Cs2Pd3Se4 (Fmmm), 300 K by ML-r2SCAN+rVV10 → isotopically pure lattice thermal conductivity 1.92 W/(m K)
Cu2Ga2Se3S (C2), at 300 K by ML-r2SCAN meta-GGA → isotopically pure lattice thermal conductivity 7.5 W/(m K)
Na2SrGeO4 (I-4) by ML-r2SCAN meta-GGA → mean lattice thermal conductivity with one isotope of each element at 300 K by the Boltzmann equation in r2SCAN 2.23 W/(m K)
Mg4As6ON12 (I-43m), 300 K by ML-r2SCAN meta-GGA → isotopically pure lattice thermal conductivity 37 W/(m K)
LaSm2Nb2AgO10 (Imm2), 300 K by ML-r2SCAN meta-GGA → isotopically pure lattice thermal conductivity 1.62 W/(m K)
K3Na2ReO6 (C2/m) by ML-r2SCAN meta-GGA → mean lattice thermal conductivity with one isotope of each element at 300 K by the Boltzmann equation in r2SCAN 2.20 W/(m K)
SmBO3 (C2/c), at 300 K by ML-r2SCAN meta-GGA → isotopically pure lattice thermal conductivity 6.0 W/(m K)
Na3Li3Pd3Se4S2 (P-3), 300 K by ML-r2SCAN+rVV10 → isotopically pure lattice thermal conductivity 1.28 W/(m K)
CaTe2O5 (Pbcn), 300 K by ML-r2SCAN meta-GGA → isotopically pure lattice thermal conductivity 1.25 W/(m K)
Cs3LaSc2S6 (R-3), 300 K by ML-r2SCAN+rVV10 → isotopically pure lattice thermal conductivity 1.73 W/(m K)
Ge2Cl3F (P-1), 300 K by ML-r2SCAN meta-GGA → isotopically pure lattice thermal conductivity 0.71 W/(m K)
LiBa4Si4N8F (P4nc), 300 K by ML-r2SCAN meta-GGA → isotopically pure lattice thermal conductivity 5.3 W/(m K)
YTlIn4Se6 (P-1), 300 K by ML-r2SCAN+rVV10 → isotopically pure lattice thermal conductivity 0.53 W/(m K)
BeCdSi2As4 (I-4) by ML-r2SCAN meta-GGA → mean lattice thermal conductivity with one isotope of each element at 300 K by the Boltzmann equation in r2SCAN 17.2 W/(m K)
SnBiSe (Pnna), temperature: 300 by ML-r2SCAN+rVV10 → mean lattice thermal conductivity with one isotope of each element at 300 K by the Boltzmann equation in r2SCAN 0.99 W/(m K)
Sr4PtO6 (R-3c), at 300 K by ML-r2SCAN meta-GGA → isotopically pure lattice thermal conductivity 3.9 W/(m K)